Calculated results with some random noise added

| Compound | Symmetry | System | Method | Remark | Result |
|---|---|---|---|---|---|
| CuAu-type InGaAs2 | - | complex of tellurium in place of one arsenic atom and a vacancy on the arsenic site, an ordered alloy | approximate HSE06 | - | binding energy at E_F = mid-gap 0.07 eV |
| m-ZrO2 | - | Sc on Zr's site next to interstitial H | approximate HSE06 | - | fixed-charge binding energy (q = -2) -0.46 eV |
| bulk hexagonal BN | - | complex of Al substituting for B and an empty B lattice site at nearest-neighbour separation | approximate HSE06 | Al_B–v_B(0) has rearranged away from the named sites; v_B can rearrange into a lower defect | pair binding energy (Al_B(0) + v_B(0) → Al_B–v_B(0)) 2.39 eV |
| zinc-blende CdTe | - | 1NN complex of one Na atom in place of a host Cd atom with Na on the Cd sublattice | approximate HSE06 | a lower state of Na_Cd–Na_Cd(0) may be missing | energy gain upon Na_Cd(-1) + Na_Cd(-1) + 2 h⁺ → Na_Cd–Na_Cd(0) 0.84 eV |
| monoclinic HfO2 | - | C occupying one O site adjacent to the C_O substitutional defect | approximate HSE06 | a level of C_O–C_O may be missing | binding energy of the complex formed via C_O(+1) + C_O(+1) → C_O–C_O(+2) 6.38 eV |
| 4H-SiC | - | N_C-N_i complex | approximate HSE06 | N_i can rearrange into a lower defect | binding energy of the 0 complex 1.52 eV |
| hafnon (HfSiO4) | - | complex of B at a Si site and a Si atom occupying a Hf site | approximate HSE06 | - | stabilization energy of the pair in B_Si(-1) + Si_Hf(-1) → B_Si–Si_Hf(-2) 0.44 eV |
| HfZrO4 | Pc | aluminum substituting for zirconium next to aluminum at a zirconium site, an ordered alloy | approximate HSE06 | the host may rearrange around Al_Zr–Al_Zr(0) | pair binding energy (Al_Zr(0) + Al_Zr(0) → Al_Zr–Al_Zr(0)) 1.81 eV |
| SiGe, ordered as zinc blende (the real alloy is random) | - | complex of a vacant Si site and interstitial F | approximate HSE06 | v_Si–F_i(-2) can rearrange into a lower defect; F_i can rearrange into a lower defect | binding energy when E_F lies at the conduction band's bottom 0.33 eV |
| C | Fd-3m | Be on C's site next to Sn on C's site | approximate HSE06 | - | binding energy (attraction positive) for Be_C(-1) + Sn_C(0) → Be_C–Sn_C(-1) 1.71 eV |
| zinc-blende GaP | - | complex of S on the P site and Te at a P site | approximate HSE06 | - | association energy for S_P(+1) + Te_P(+1) → S_P–Te_P(+2) -0.42 eV |
| α-quartz SiO2 | - | S_O substitutional defect and a single Ge atom replacing Si side by side | approximate HSE06 | - | binding energy of the pair in charge state 0 0.71 eV |
| cubic InP | F-43m | substitutional Be on the In site next to one Cd atom in place of a host In atom | approximate HSE06 | the host may rearrange around Be_In–Cd_In(0) | binding energy, neutral complex from neutral partners 0.16 eV |
| zinc-blende AlAs | - | one Si atom in place of a host Al atom directly beside a single C atom replacing As | approximate HSE06 | - | reaction energy gain for C_As(-1) + Si_Al(+1) → C_As–Si_Al(0) 0.31 eV |
| molybdenite (MoS2) | P63/mmc | tungsten atom occupying a molybdenum site paired with a vacant molybdenum site | approximate HSE06 | - | neutral-state association energy -0.61 eV |
| 2H-WSe2 | - | N atom occupying a Se site paired with a N atom occupying a Se site | approximate HSE06 | N_Se–N_Se(-1) has its parts in two layers | association energy for N_Se(-1) + N_Se(0) → N_Se–N_Se(-1) 0.23 eV |
| β-Si3N4 | P63/m | vacant Si site beside P replacing a Si atom | approximate HSE06 | P_Si–v_Si can rearrange into a lower defect; v_Si(-4) may not be converged; v_Si can rearrange into a lower defect | binding energy (attraction positive) for P_Si(+1) + v_Si(-4) → P_Si–v_Si(-3) 2.9 eV |
| B1 MgO | - | B_Mg-Ti_Mg pair | approximate HSE06 | B_Mg–Ti_Mg can rearrange into a lower defect | defect-pair binding energy for B_Mg(+1) + Ti_Mg(+2) → B_Mg–Ti_Mg(+3) 0.26 eV |